a Zr12Co4As13(0001) slab (P-3m1, #164) was studied in an ML model of the study of adsorption in HSE06+D4 (starting from r2SCAN's structures), where its O adsorption energy (HSE06+D4) equals 0.41 eV.

Sr8Sc8Al7Ga2Ni2Ag4 (Cm, #8) was studied in ML-r2SCAN, where its shear elastic modulus equals 25.5 GPa.

Within ML-r2SCAN0, Ca3Tb4O9 (R32, #155) (remark: without LO-TO splitting) is found to have a maximum zone-center phonon frequency (no LO-TO splitting) of 673 cm-1.

Within ML-HSE06, sodium orthotitanate (Na4TiO4) (I4/m, #87) is found to have a predicted VBM–CBM gap of 4.92 eV.

Within ML-r2SCAN+D3, amorphous Si–As–S (24 at.% Si, 25 at.% As and 51 at.% S) (remark: a learned potential made the glass) is found to have a formation energy per atom (ΔE_f) of -0.38 eV/atom.

Zn2Br5Cl (Pmma, #51) was studied in ML-r2SCANh, where its static dielectric constant equals 5.96.

Within ML-r2SCAN+U, AlAs2O6 (Cm, #8) is found to have a shear elastic modulus of 33.6 GPa.

CaC (I4/mmm) was studied in ML-r2SCAN+rVV10, where its bulk modulus B_0 equals 46.4 GPa.

P63/mmc TiSe(10-10) deposited on Fm-3m LaP(100) was studied in ML-r2SCAN+rVV10 with HSE06 band edges (remark: this method failed a lab check), where its electron injection barrier equals -0.26 eV.

a film of CoGa3 on AlN(000-1) was studied in ML-r2SCAN, where its γ_int equals 1.78 J/m2.

Within ML-r2SCAN+rVV10, a KBaAsS4(10-1) slab (P21/m, #11) is found to have an E_surf of 0.28 J/m2.

Within ML-r2SCAN, a film of HfPt3 on CdZnTe2(001) is found to have a γ_int of 1.24 J/m2.

Within ML-HSE06, TmCO3 (R-3c) (remark: without LO-TO splitting) is found to have a maximum zone-center phonon frequency (no LO-TO splitting) of 1466 cm-1.

The (20-1) surface of Ca4OS3 (P21/m) was studied in ML-r2SCAN+rVV10, where its VBM depth below vacuum equals 4.82 eV.

Lithium on the sulfur site in Li3ScTe5S2 (P-1, #2) was studied in ML-HSE06 (remark: further charges may be stable), where its (−1/0) level relative to the valence band maximum equals 0.70 eV.

Within ML-r2SCAN+rVV10, TaNb3Pt4In3Ga (P21, #4) (temperature: 300) is found to have a κ_L (avg., isotopically pure, 300 K, r2SCAN-BTE) of 10.8 W/m-K.

The (12-32) surface of In3Ta2S4 (R-3m) was studied in ML-BEEF-vdW, on RPBE's structures, where its ΔE_ads of H* (DFT, BEEF-vdW) equals 0.05 eV.

Within ML-r2SCAN, amorphous Si48Mg28Sc24 oxynitride with 17% N (remark: a learned potential made the glass) is found to have a predicted energy gap including band tails of 3.43 eV.

amorphous Ge–P–Se (24 at.% Ge, 15 at.% P and 61 at.% Se) was studied in ML-r2SCAN+rVV10 (remark: a learned potential made the glass), where its volumetric mass density equals 3.96 g/cm³.

Within ML-r2SCAN, NdRh3Ir (Cm, #8) is found to have a bulk modulus B_0 of 196 GPa.

amorphous Hf67Al19Sr12Y2 oxynitride with 38% N was studied in ML-r2SCAN+rVV10 (remark: a learned potential made the glass), where its Young's modulus of elasticity equals 138 GPa.

a Mo3Al gate electrode on amorphous HfO2 was studied in ML-r2SCAN (remark: a learned potential made the glass; this method failed a lab check), where its eWF equals 3.76 eV.

amorphous Ag–Se (13 at.% Ag and 87 at.% Se) was studied in ML-r2SCAN+rVV10 (remark: a learned potential made the glass), where its Young's modulus of elasticity equals 18.8 GPa.

Within ML-r2SCAN, the (10-17) surface of Ca4W5Mo3 (R-3m) is found to have an E_surf of 1.43 J/m2.